Learned estimates of DFT results for materials that may not exist.

When a-Al2O3 with a Mn3Co metal gate, interfacial oxygen 7 nm⁻² is calculated with ML-r2SCAN meta-GGA (remark: a learned potential made the glass; this method failed a lab check), the effective work function is 5.3 eV.
When AuCu on amorphous Al2O3 with 4.5 O/nm² between them is calculated with ML-r2SCAN meta-GGA (remark: a learned potential made the glass; this method failed a lab check), the effective work function is 6.1 eV.
When a-ZrO2 with an YMo metal gate is calculated with ML-r2SCAN meta-GGA (remark: a learned potential made the glass; this method failed a lab check), the effective work function is 3.6 eV.
We ran ML-r2SCAN meta-GGA on a-Al2O3 with a Ru3W metal gate (remark: a learned potential made the glass; this method failed a lab check) and found that its effective work function is 4.4 eV.